Rough figures, taken from calculations and perturbed at random

- diamond, Ge_C-V_C complex: approximate HSE06 binding energy (positive if they attract) (Fermi level at mid-gap) 6.22 eV
- anatase TiO2, H_i interstitial beside substitutional Al on the Ti sublattice: approximate HSE06 Fermi-level-dependent binding energy at mid-gap 0.51 eV
- monoclinic HfO2 (space group P21/c), nearest-neighbor pair of Lu in place of one Hf atom and substitutional Ca on the Hf sublattice: approximate HSE06 (remark: the host may rearrange around Ca_Hf–Lu_Hf(+2); the host may rearrange around Ca_Hf(0)) binding energy (positive if they attract) (Ca_Hf(0) + Lu_Hf(+1) + h⁺ → Ca_Hf–Lu_Hf(+2)) 0.81 eV
- rutile GeO2, H interstitial paired with As at a site normally held by Ge at nearest-neighbour distance: approximate HSE06 pair binding energy (As_Ge(-1) + H_i(+1) → As_Ge–H_i(0)) 1.39 eV
- β-Si3N4, Si occupying one N site and the Hf_Si substitutional defect side by side: approximate HSE06 (remark: some electrons of Hf_Si–Si_N(-3) may be the host's own; some electrons of Hf_Si(-2) may be the host's own) defect-pair binding energy for Hf_Si(-2) + Si_N(-1) → Hf_Si–Si_N(-3) -0.24 eV
- bulk 2H-WS2, one C atom in place of a host S atom immediately neighbouring interstitial H: approximate HSE06 binding energy with pair and constituents neutral 3.22 eV
- hexagonal La2O3, nearest-neighbor pair of the oxygen vacancy and strontium replacing a lanthanum atom: approximate HSE06 complex binding energy, Sr_La(-1) + v_O(-2) → Sr_La–v_O(-3) -0.08 eV
- bixbyite In2O3, nearest-neighbour configuration of one F atom in place of a host O atom and Zr substituting for In: approximate HSE06 binding energy with pair and constituents neutral -0.92 eV
- wurtzite ZnO (space group P63mc), complex of Ga at a Zn site and substitutional In on the Zn sublattice: approximate HSE06 binding energy evaluated at the conduction band's bottom -0.33 eV
- alpha-quartz SiO2 (space group P3221), nearest-neighbor pair of a F atom at an interstitial site and a Mg atom occupying a Si site: approximate HSE06 (remark: Mg_Si–F_i(+2) can rearrange into a lower defect; the host may rearrange around Mg_Si–F_i(+2); Mg_Si–F_i can rearrange into a lower defect; the host may rearrange around Mg_Si(+1); a lower state of Mg_Si(+1) may be missing; F_i(+1) can rearrange into a lower defect; F_i can rearrange into a lower defect) binding energy when E_F lies at the valence band's top 1.06 eV
- bulk 2H-WSe2, Ta_W substitution paired with a missing W atom: approximate HSE06 binding energy (positive if they attract) (Ta_W(-1) + v_W(0) + h⁺ → Ta_W–v_W(0)) 0.06 eV
- w-AlN, single Zr atom replacing Al next to the H interstitial: approximate HSE06 pair binding energy at total charge 0 1.56 eV
- wurtzite BeO (space group P63mc), Be vacancy paired with a H interstitial: approximate HSE06 complex binding energy, v_Be(0) + H_i(+1) → v_Be–H_i(+1) 2.33 eV
- theta-Al2O3, nearest-neighbour pair of the O vacancy and F substituting for O: approximate HSE06 pair binding energy (F_O(+1) + v_O(+2) → F_O–v_O(+3)) -1.21 eV
- monoclinic ZrO2, first-neighbour pair formed by the C-on-O substitution and an extra H atom between lattice sites: approximate HSE06 binding energy (positive if they attract) (C_O(-2) + H_i(+1) → C_O–H_i(-1)) 1.82 eV
- InGaZnO4 (space group P2/m), Mg-on-Zn substitution adjacent to a single H interstitial, an ordered alloy: approximate HSE06 fixed-charge binding energy for Mg_Zn(0) + H_i(+1) → Mg_Zn–H_i(+1) -0.19 eV
- sinoite (Si2N2O), single P atom replacing Si and F occupying one O site side by side: approximate HSE06 (remark: some electrons of F_O–P_Si(-4) may be the host's own; F_O–P_Si(-4) may not be converged; some electrons of P_Si(-3) may be the host's own) binding energy (positive if they attract) (F_O(-1) + P_Si(-3) → F_O–P_Si(-4)) 1.06 eV
- 4H-SiC, first-neighbour pair formed by Ge at a site normally held by Si and a vacant C site: approximate HSE06 binding energy for Ge_Si(0) + v_C(0) → Ge_Si–v_C(0) 0.87 eV
- periclase (MgO), O monovacancy immediately neighbouring an empty Mg lattice site: approximate HSE06 binding energy for E_F pinned at mid-gap 1.44 eV
- beta-Ga2O3 (space group C2/m), C on O's site next to Hf on Ga's site: approximate HSE06 (remark: the host may rearrange around C_O–Hf_Ga(+3); the host may rearrange around C_O(+2)) association energy for C_O(+2) + Hf_Ga(+1) → C_O–Hf_Ga(+3) -1.99 eV
- zinc-blende InP, V_In-V_P pair: approximate HSE06 (remark: v_In can rearrange into a lower defect) binding energy for E_F pinned at the conduction band's bottom 1.55 eV
- cubic BN, nearest-neighbor pair of a Mg atom occupying a B site and C on the B site: approximate HSE06 neutral binding energy 5.92 eV
- diamond-cubic Ge, Ga_Ge-In_Ge complex: approximate HSE06 energy lowering upon pairing, Ga_Ge(-1) + In_Ge(-1) + h⁺ → Ga_Ge–In_Ge(-1) -0.51 eV
- diamond cubic Si, first-neighbour pair formed by interstitial O and one C atom in an interstitial position: approximate HSE06 stabilization energy of the pair in C_i(0) + O_i(0) → C_i–O_i(0) 1.49 eV